Surrogate-model predictions

| Compound | Theory | Remark | W_sep [J/m²] |
|---|---|---|---|
| Fm-3m Li2Te (111)/P63/m LaBr3 (10-10) | estimated r2SCAN+rVV10 | - | 0.3 |
| Im-3m W(110) on Pnma Ca3AsN(110) | estimated r2SCAN+rVV10 | this method failed a lab check: work of separation | 1.57 |